Estimates from a network trained on simulations for possibly hypothetical materials (not simulated directly)

Task: estimate the ML-r2SCAN+U result for MnMg$_{3}$O$_{8}$ in P1.
Answer: hole mass 10 m_e